Yb on 3C-SiC(110) was studied in ML-r²SCAN, where its interface energy equals 1.3 J m⁻².

Fe(110) on NaF(110) (rock salt structure) was studied in ML-r²SCAN+rVV10 (remark: this method failed a lab check), where its work of separation equals 0.8 J m⁻².

Within ML-r²SCAN+rVV10, cubic Sr4GeP4 (space group P-43n, #218) is found to have a conduction-band effective mass of 1.3 mₑ.

Within ML-r²SCAN+rVV10 with HSE06 band edges, P21/c NdS2(100) on R-3m RbHoSe2(10-14) (remark: 4f levels left out) is found to have a barrier height for holes going from the film to the substrate of -0.3 eV.